| compound | symmetry | functional | remark | result |
|---|---|---|---|---|
| Pd3Sn/AlGaN2 (0001) interface | - | ML-r2SCAN with HSE06 band edges | this method failed a lab check | barrier height ΦBn 1.90 eV |
| nickel arsenide/gallium nitride (10-10) interface | - | ML-r2SCAN meta-GGA | - | interfacial energy per unit area (γ_int) 1.63 J m-2 |
| SrKP3O9 | P-1 | ML-r2SCAN meta-GGA | - | electron band mass 0.53 m_e |
| (061) Ga3Ag5Sc2 surface | Cmc21 | ML-r2SCAN meta-GGA | - | specific surface energy 1.13 J m-2 |
| In0.0625Al0.9375As0.875Sb0.125/InAlP (In fraction 0.75) heterojunction on InP(110) | - | ML-HSE06 with spin–orbit coupling | this method failed a lab check | valence band step from In0.75Al0.25P to In0.0625Al0.9375As0.875Sb0.125 0.30 eV |
| β-Ga2O3/β-AlIn0.25Ga0.75O3 heterojunction on β-Al0.5In0.5GaO3(001) | - | an ML model of a dielectric-dependent hybrid with spin–orbit coupling | this method failed a lab check | conduction band step from β-Ga2O3 to β-AlIn0.25Ga0.75O3 0.54 eV |
| (110) In2Pd3Nb surface | P4/mmm | ML-r2SCAN meta-GGA | - | specific surface energy 1.26 J m-2 |
| In0.875Al0.125As0.875P0.125/In0.0625Ga0.9375P0.25Sb0.75 heterojunction on Ge(110) | - | ML-HSE06 with spin–orbit coupling | this method failed a lab check | conduction band step from In0.875Al0.125As0.875P0.125 to In0.0625Ga0.9375P0.25Sb0.75 0.38 eV |